Surrogate-model predictions

[ML-r2SCAN+rVV10] nickel(001) on top of hafnium monosilicide (210) (remark: this method has passed no lab check, and failed one on pairs that react): work of separation = 4.2 J/m²
[ML-r2SCAN+rVV10] P6_3/mmc dihafnium sulfide (0001) with a P6_3/mcm Ta5N6(0001) overlayer: work of separation = 2.8 J/m²
[ML-r2SCAN+rVV10] Pm-3m K3OI(100) with a Fm-3m calcium fluoride (110) overlayer: work of separation = 0.9 J/m²
[ML-r2SCAN+rVV10] P4_2/mmc platinum(II) sulfide (110) with a Pmn2_1 AgCu2PS4(110) overlayer: work of separation = 0.8 J/m²